ML-r²SCAN predicts that Mg4GaIn3 [Pmm2] has an enthalpy of formation of -0.10 eV per atom.
ML-HSEsol predicts that monoclinic SbPSeS₂ [P2₁/c] has an enthalpy of formation of -0.22 eV per atom.
ML-r2SCAN+rVV10 gives Sr2ZrTe2S2 [I4/mmm] an enthalpy of formation of -1.93 eV per atom.
ML-r2SCAN+rVV10 gives triclinic KLi₃Si₄O₁₀ [P1̄] an enthalpy of formation of -2.86 eV per atom.
ML-r2SCAN+rVV10 predicts that GeTeSe4 [Cmcm] has an enthalpy of formation of -0.05 eV per atom.
ML-r2SCAN+rVV10 gives monoclinic Sb₂TeSBr₂ [Pm] an enthalpy of formation of -0.43 eV per atom.
ML-r2SCAN+rVV10 gives CuSe2 [I4122] an enthalpy of formation of -0.09 eV per atom.
ML-r2SCAN+rVV10 predicts that RbYCdPdO5 [I4mm] has an enthalpy of formation of -1.83 eV per atom.
ML-r²SCAN predicts that tetragonal Sr₃Sc₃Sb₄ [P4/m] has an enthalpy of formation of -1.06 eV per atom.
ML-r2SCAN+rVV10 predicts that monoclinic NaTlCdTe₂ [C2/m] has an enthalpy of formation of -0.61 eV per atom.
ML-r2SCAN+rVV10 gives monoclinic In₂GaTe₅ [C2] an enthalpy of formation of -0.34 eV per atom.
ML-r²SCAN gives cubic WMoRe₂ [F4̄3m] an enthalpy of formation of 0.09 eV per atom.